According to ML-HSE06, Rb₂AcReN₄ [Pmn2₁] has a predicted minimum direct band gap of 3.08 eV.
According to ML-r2SCAN+U, Zn₂NiIrO₆ [P2₁/c] has a VB1–VB2 splitting in the spin channel of the VBM of 0.009 eV.
According to ML-r2SCAN, Ag₂RuAu [P4/mmm] has a spectral reflectance R(λ) at 650 nm of 71.1 %.
According to ML-r2SCAN+rVV10, Zr6AsSb2Se3 [C2/m] (remark: probably metallic, and in good metals electrons carry most of the heat) has a minimum lattice contribution to the thermal conductivity of 0.738 W m-1 K-1.